Approximate values from a learned model for known or invented materials:

When Ga3 N3 Se1 Zn1 in No. 160 is calculated with ML-HSE06 hybrid DFT, the estimated energy band gap is 1.97 eV.
When Au6 Ca1 Si2 in No. 123 is calculated with ML-HSE06 hybrid DFT, the estimated energy band gap is 0.00 eV.